# Learned estimates of DFT results for real and hypothetical materials

## ZrHf<sub>4</sub>C<sub>5</sub> (R-3m)
ML-r2SCAN, quasi-harmonic to first order results
r²SCAN orientation-averaged coefficient of linear thermal expansion at 300 K: 5.6 ppm/°C

## YHf<sub>3</sub>N<sub>4</sub> (R-3m)
ML-r2SCAN, quasi-harmonic to first order results
r²SCAN orientation-averaged coefficient of linear thermal expansion at 300 K: 6.8 ppm/°C